Approximate values from a learned model for known or invented materials (not first-principles results)

Formula; Symmetry; Method; ΔH_f (incl. SOC) [eV atom⁻¹]
ZnAuPd14; R-3m, rhombohedral; ML-r2SCAN; -0.08